A fitted model's guesses for possibly hypothetical materials (not simulated directly):

* Hf (hafnium metal) (Fm-3m), Rh at infinite dilution: ML-r²SCAN solution energy relative to the elemental solute -0.57 eV
* ZnTaO<sub>2</sub>N (Cc): ML-r²SCAN static ε<sub>r</sub> 40.6
* YAgI (P-3m1): ML-HSE estimated E<sub>gap</sub> 0.00 eV
* Li4HfF8 (Pnma), (121) surface: ML-r²SCAN surface energy σ 0.51 J/m2
* CsNaPaCl<sub>6</sub> (P-31c), Cs vacancy defect (Vac<sub>Cs</sub>): ML-r2SCAN+rVV10 with HSE06 band edges (remark: further charges may be stable) (+/0) defect level above the top of the valence band 0.57 eV
* Hg<sub>0.625</sub>Zn<sub>0.375</sub>S<sub>0.8125</sub>Te<sub>0.1875</sub>/ZnMgS (Zn fraction 0.375) heterostructure on a (001) Zn<sub>0.8125</sub>Cd<sub>0.1875</sub>Se substrate: ML-HSE06+SOC (remark: this method failed a lab check) VBM of Hg<sub>0.625</sub>Zn<sub>0.375</sub>S<sub>0.8125</sub>Te<sub>0.1875</sub> relative to Zn<sub>0.375</sub>Mg<sub>0.625</sub>S 1.26 eV
* DyO<sub>1.29</sub>N<sub>0.14</sub>/SiGe: ML-r2SCAN with hybrid band edges (remark: a learned potential made the glass; this method failed a lab check; 4f levels left out) CBM of Dy<sub>1</sub>O<sub>1.29</sub>N<sub>0.14</sub> relative to SiGe 1.73 eV
* face-centered cubic aluminum(110) on tetragonal Ba<sub>2</sub>ZnN<sub>2</sub>(001): ML-r2SCAN+rVV10 with HSE06 band edges (remark: this method failed a lab check) electron Schottky barrier 0.26 eV